Output of a DFT surrogate for known or invented materials (not first-principles results):

According to ML-r²SCAN, the MoCaO4 (010) surface in P-1, #2 (from the bulk band edges) has an E_vac − E_VBM of 7.75 eV.
According to ML-r2SCAN+U, Pb4Bi3Ni2Fe3O17 in P2_12_12_1, #19 has a bulk elastic modulus of 107 GPa.
At the ML-r²SCAN level, V2SrSe4 in Pm, #6 shows an isotopically pure average lattice thermal conductivity at room temperature (r2SCAN, BTE) of 1.64 W/(m K).
At the ML-r²SCAN level, the (100) surface of PO2Br in P21/c shows an E_vac − E_VBM of 7.79 eV.
According to ML-r²SCAN, DyCsO2 in Pnma, #62 has a conduction-band effective mass of 0.56 m0.
According to ML-HSE, RhRa2O5 in Pnma, #62 has a predicted band gap Eg of 1.63 eV.
At the ML-r²SCAN level, Sc3Na2Sb3Cl4O8 in Cm, #8 (at 300 kelvin) shows a lattice thermal conductivity without isotope scattering of 2.10 W/(m K).
At the ML-HSE06, on the structure from r2SCAN+U level, perovskite FeNaF3 shows an optical dielectric constant of 2.15.
According to ML-r2SCAN with HSE06's shift, non-crystalline silicon lanthanum zirconium oxynitride (La/(Si+La+Zr) = 0.28, Zr/(Si+La+Zr) = 0.27, N/(N+O) = 0.12) (remark: a learned potential made the glass; this method failed a lab check) has a predicted Tauc bandgap Eg of 4.60 eV.
At the ML-r2SCAN with HSE06 band edges level, a vacant zinc site (Va_{Zn}) in ZnBe3O4 in P4/mmm, #123 (at the chemical potential limit most favorable to the defect) (remark: further charges may be stable) shows an E_form (EF at midgap) of -0.19 eV.
At the ML-HSE06 + SOC level, the interface of In0.4375Al0.125Ga0.4375P with Al0.6875In0.3125P, strained to GaAs (001) (remark: this method failed a lab check) shows a conduction band step from In0.4375Al0.125Ga0.4375P to In0.3125Al0.6875P of -0.28 eV.
At the ML-r2SCAN and r2SCAN+rVV10 level, BaCs5PSe5S in Pnma, #62 shows a static relative permittivity of 7.7.